Neural-network predictions (not first-principles results)

ML-r2SCAN run on Sn4Te3SO16 (100) [#13], from the bulk band edges finished: ionisation energy = 7.3 eV
ML-HSE06 run on Ba2MgCrN4 [#31] finished: estimated band gap = 2.2 eV
an ML model of a learned potential run on SiSrScON glass (20.8 at.% Si, 14.9 at.% Sr, 6.8 at.% Sc, 39.1 at.% O and 18.4 at.% N) finished: mass per unit volume = 3.6 g/cm3
ML-r2SCAN run on FeNiSb4 (10-1) [#10] finished: Ead of H using r²SCAN = 0.0 eV